ML-r2SCAN with HSE06 band edges predicts that Y5Si3 on InP (110) (remark: this method failed a lab check) has an n-type SBH of 0.19 eV.